Calculated results with some random noise added

* SnO [P4/nmm, no. 129], Ta_i diffusion, tetragonal, q=+2, unpaired electrons: 1: approximate HSE06 (remark: r2SCAN's barrier changed by +0.33 eV from the smaller supercell to the larger, so it may not be converged in the cell's size; In r2SCAN a form with the displaced host atom further from the guest, or the host further rearranged, lies up to 0.5 eV below the lowest compact form) migration energy barrier E_m parallel to the (0 0 1) plane 1.93 eV
* Si [Fd-3m, no. 227], Ar_i diffusion, diamond-cubic, q=0: approximate r²SCAN migration energy (E_m) for three-dimensional transport 1.12 eV
* Y2O3 [Ia-3, no. 206], Ni_i diffusion, bixbyite, q=+2, unpaired electrons: 2: approximate HSE06 migration energy (E_m) for three-dimensional transport 0.68 eV
* BN [F-43m, no. 216], Mg_i diffusion, zinc-blende, q=+2: approximate r²SCAN migration energy (E_m) for three-dimensional transport 1.31 eV
* AlAs [F-43m, no. 216], Al-vacancy-assisted migration of Al-site Hf, zinc-blende, q=-2: approximate HSE06 migration energy (E_m) for three-dimensional transport 1.72 eV
* ZnTe [F-43m, no. 216], Br_i diffusion, zinc-blende, q=-1: approximate r²SCAN migration energy (E_m) for three-dimensional transport 0.57 eV
* WS2 [P63/mmc, no. 194], Mo_i diffusion, bulk 2H, q=0: approximate HSE06 (remark: r2SCAN's barrier changed by -0.24 eV from the smaller supercell to the larger, so it may not be converged in the cell's size; In r2SCAN, at the lowest form or the saddle, the supercell's whole layers have slid past each other by 0.3 Å, which one atom in a real crystal can't cause, so the real barrier may differ) migration energy barrier E_m parallel to the (0 0 1) plane 0.62 eV
* CoSi2 [Fm-3m, no. 225], Co-vacancy-assisted migration of Co-site Mg, fluorite-type: approximate r²SCAN migration energy (E_m) for three-dimensional transport 3.36 eV
* CaF2 [Fm-3m, no. 225], P_i diffusion, fluorite-type, q=-1: approximate HSE06 migration energy barrier E_m parallel to the (1 1 1) plane 0.16 eV
* MoS2 [P63/mmc, no. 194], S-vacancy-assisted migration of S-site O, bulk 2H, q=0: approximate r²SCAN (remark: At the highest saddle the closed shell isn't the lowest electronic state; If the spin changes on the way, to 2 unpaired electrons, the barrier in r2SCAN could be as low as 2.74 eV; If the spin changes on the way, to 2 unpaired electrons, the barrier in HSE06 could be as low as 2.54 eV) migration energy barrier E_m parallel to the (0 0 1) plane 2.36 eV
* SiC [P63mc], B migration by the interstitial mechanism, 4H, charge +3: approximate r²SCAN migration energy barrier E_m parallel to the (0 0 1) plane 1.58 eV
* Al2O3 [R-3c], Be migration by the vacancy mechanism, corundum, on Al's site, paired with a vacancy of Al, charge -4: approximate HSE06 (remark: The guest and the vacancy have formal charges of one sign, so they may repel, and be kept together only by the definition) migration energy barrier E_m parallel to the (0 0 1) plane 2.08 eV
* Cu2O [Pn-3m, no. 224], N_i diffusion, cuprite, q=-1: approximate r²SCAN (remark: At the lowest form the closed shell isn't the lowest electronic state; In HSE06 the form with 2 unpaired electrons is 0.26 eV lower, and its own barrier is 1.32 eV) migration energy (E_m) for three-dimensional transport 0.94 eV
* CdTe [F-43m], Al migration by the interstitial mechanism, zinc-blende, charge +1: approximate r²SCAN migration energy (E_m) for three-dimensional transport 0.87 eV
* GaN [P63mc], Hf migration by the interstitial mechanism, wurtzite, charge +2: approximate HSE06 (remark: In r2SCAN a form with the displaced host atom further from the guest, or the host further rearranged, lies up to 0.1 eV below the lowest compact form) migration energy barrier E_m parallel to the (0 0 1) plane 1.81 eV
* ZrSiO4 [I41/amd, no. 141], Cr_i diffusion, zircon-type, q=+3, unpaired electrons: 3: approximate r²SCAN migration energy (E_m) parallel to [0 0 1] 1.1 eV
* GaP [F-43m, no. 216], Hf_i diffusion, zinc-blende, q=0, unpaired electrons: 2: approximate HSE06 migration energy (E_m) for three-dimensional transport 1.62 eV
* HfO2 [Pca21, no. 29], Li_i diffusion, polar orthorhombic, q=+1: approximate HSE06 migration energy (E_m) parallel to [0 0 1] 0.97 eV
* InGaZnO4 [P2/m], Co migration by the interstitial mechanism, ordered crystalline, charge +2, unpaired electrons: 3: approximate HSE06 migration energy (E_m) parallel to [0 1 0] 0.29 eV
* Ru [P63/mmc, no. 194], Ru-vacancy-assisted migration of Ru-site Mo, hcp: approximate r²SCAN migration energy (E_m) for three-dimensional transport 2.7 eV
* C [Fd-3m, no. 227], Cl_i diffusion, diamond-cubic, q=-1: approximate r²SCAN (remark: The program warned of excitonic_instability at the lowest form or on the highest hop, so an electronic state may not be the lowest; At the highest saddle the closed shell isn't the lowest electronic state; If the spin changes on the way, to 2 unpaired electrons, the barrier in r2SCAN could be as low as 2.56 eV; If the spin changes on the way, to 2 unpaired electrons, the barrier in HSE06 could be as low as 2.89 eV) migration energy (E_m) for three-dimensional transport 2.69 eV
* YOF [R-3m], Li migration by the interstitial mechanism, rhombohedral, charge +1: approximate r²SCAN (remark: The lowest form's or the saddle's largest moves, in the smaller cell and then in HSE06, add up to over 0.8 Å, so HSE06's value is less sure) migration energy barrier E_m parallel to the (0 0 1) plane 2.11 eV
* Rh [Fm-3m], Ru migration by the vacancy mechanism, fcc, on Rh's site, paired with a vacancy of Rh: approximate r²SCAN migration energy (E_m) for three-dimensional transport 2.17 eV
* TiN [Fm-3m, no. 225], Ti-vacancy-assisted migration of Ti-site Cu, rock-salt: approximate r²SCAN migration energy (E_m) for three-dimensional transport 2.77 eV
* ZrO2 [P21/c, no. 14], Sb_i diffusion, monoclinic, q=+5: approximate r²SCAN (remark: r2SCAN's barrier changed by -0.31 eV from the smaller supercell to the larger, so it may not be converged in the cell's size) migration energy (E_m) parallel to [1 0 1] 2.68 eV
* TiO2 [P42/mnm, no. 136], Ar_i diffusion, rutile, q=0: approximate r²SCAN (remark: In r2SCAN a form with the displaced host atom further from the guest, or the host further rearranged, lies up to 0.3 eV below the lowest compact form) migration energy (E_m) parallel to [0 0 1] 1.07 eV
* YF3 [Pnma, no. 62], Au_i diffusion, orthorhombic, q=-1: approximate HSE06 migration energy (E_m) for three-dimensional transport 1.4 eV
* BAs [F-43m, no. 216], Ge_i diffusion, zinc-blende, q=+2: approximate r²SCAN (remark: In r2SCAN a form with the displaced host atom further from the guest, or the host further rearranged, lies up to 0.7 eV below the lowest compact form) migration energy (E_m) for three-dimensional transport 2.16 eV
* BeO [P63mc, no. 186], Be-vacancy-assisted migration of Be-site Cu, wurtzite, q=-2, unpaired electrons: 1: approximate r²SCAN migration energy barrier E_m parallel to the (0 0 1) plane 2.15 eV
* SnO2 [P42/mnm, no. 136], Sn-vacancy-assisted migration of Sn-site Ti, rutile, q=-4: approximate HSE06 migration energy (E_m) parallel to [0 0 1] 2.97 eV
* ordered Si0.5Ge0.5 [F-43m, no. 216], Ta_i diffusion, ordered zinc-blende, q=0, unpaired electrons: 1: approximate r²SCAN (remark: If the spin changes on the way, to 3 unpaired electrons, the barrier in r2SCAN could be as low as 2.05 eV; If the spin changes on the way, to 3 unpaired electrons, the barrier in HSE06 could be as low as 2.01 eV) migration energy (E_m) for three-dimensional transport 1.92 eV
* Si2N2O [Cmc21], Cu migration by the interstitial mechanism, orthorhombic, charge +1: approximate r²SCAN migration energy (E_m) parallel to [0 0 1] 0.01 eV